Learned estimates of DFT results for materials that may not exist (not calculations).

compound; symmetry; functional; total DOS at the Fermi energy [per eV per atom]
Ti2Ni4Al3; C2/m, no. 12; ML-r2SCAN meta-GGA; 0.548
ZrNi12; I4/mmm; ML-r2SCAN meta-GGA; 1.21
YPt2Cu6Au4; Immm; ML-r2SCAN meta-GGA; 0.314
Fe5CoGa6; P2/m, no. 10; ML-r2SCAN+rVV10; 0.352